Surrogate-model predictions (not first-principles results)

We ran ML-hybrid DFT (HSE06) on RbGa₃Te₄ (space group P2/m) and found that its estimated band gap Eg is 1.43 eV. When Rb₂LiCoF₆ (space group Immm) is calculated with ML-GW (G0W0 from r²SCAN), the estimated band gap Eg is 4.50 eV. We ran ML-hybrid DFT (HSE06) on SnCaCdF6 (space group P-31c) and found that its estimated band gap Eg is 4.38 eV. We ran ML-hybrid DFT (HSE06) on RaIn₄Se₇ (space group C2/c) and found that its estimated band gap Eg is 1.94 eV. When Y₂GaOs₃Rh₃S₁₅ (space group C2/m) is calculated with ML-hybrid DFT (HSE06), the estimated band gap Eg is 1.09 eV. When CsBa₂In₂BiRh₂ (space group P2₁) is calculated with ML-hybrid DFT (HSE06), the estimated band gap Eg is 0.00 eV. When KRbUSiO₆ (space group P2₁/c) is calculated with ML-hybrid DFT (HSE06), the estimated band gap Eg is 4.15 eV. We ran ML-hybrid DFT (HSE06) on Pd₂GaSeS₂ (space group R3̄m) and found that its estimated band gap Eg is 0.00 eV.